Neural-network predictions for known or invented materials:

[ML-r2SCAN] BaCr2Al3 (space group P6/mmm): wavelength of the reflectance dip = 519 nm
[ML-r2SCAN] MgAuZn2 (space group I4/mmm): minimum unscreened plasma energy over polarizations = 6.99 eV
[ML-r2SCAN+rVV10] monoclinic VCsAs2S7 (space group C2): separation of the two highest valence bands in the VBM spin channel = 0.119 eV
[ML-r2SCAN+U and HSE06] cubic Cr3B7O13N (space group F-43c): maximum g_33 over all directions = 31 mV m/N
[ML-r2SCAN shifted to the HSE06 gap] Sr2Hf6O11N2 (space group C2/m): photon energy at which the direct absorption coefficient reaches 1 μm⁻¹ = 4.59 eV
[ML-r2SCAN shifted to the HSE06 gap] triclinic Ta2BiLaCa4O12 (space group P1): photon energy at which the direct absorption coefficient reaches 10 μm⁻¹ = 4.92 eV
[ML-r2SCAN+U] monoclinic Ti4Cu3Li5O12 (space group C2/m): zero-point energy (ZPE) = 67.8 meV/atom
[ML-r2SCAN] rhombohedral ZnMo3P (space group R-3m): Debye temperature θ_D = 441 K